Estimated by a model fitted to DFT

monoclinic HfO2, nearest-neighbor pair of interstitial Li and Li substituting for Hf by estimated HSE06 => fixed-charge binding energy for Li_Hf(+1) + Li_i(+1) → Li_Hf–Li_i(+2) 0.49 eV
ZnTe, 0 state of Se substituting Te and migrating via a Te vacancy, zinc-blende by estimated HSE06 => migration barrier 2.05 eV